Output of a DFT surrogate.

| Formula | Symmetry | Functional | Lead of parallel spins over the best other order [meV per magnetic atom] |
|---|---|---|---|
| Ce12Cu3O24Th | P-1 | ML-HSE06 | -1 |